Crystal & Space group & Theory & Bulk modulus [GPa] \\
\hline
tetragonal Se4VZn4 & #121 & ML-r2SCAN & 63 \\